Calculated results with some random noise added

Interstitial Li as a nearest neighbour of As occupying one N site in wurtzite GaN was studied in approximate HSE06, where its +2/+1 thermodynamic level (from VBM) equals 0.14 eV.
Al on Hf's site next to a vacancy of O in o-HfO2 [Pca21] was studied in approximate HSE06, where its binding energy (positive if they attract) (Al_Hf(-1) + v_O(-2) → Al_Hf–v_O(-3)) equals 0.16 eV.
N on O's site next to Zn on Al's site in α-Al2O3 was studied in approximate HSE06, where its position of the -1/-2 level above the VBM equals 3.46 eV.
The first-neighbour pair formed by Zn at a site normally held by Si and Zn occupying one Si site in diamond cubic Si [Fd-3m] was studied in approximate HSE06, where its energy lowering upon pairing, Zn_Si(-1) + Zn_Si(-1) → Zn_Si–Zn_Si(-2) equals 1.54 eV.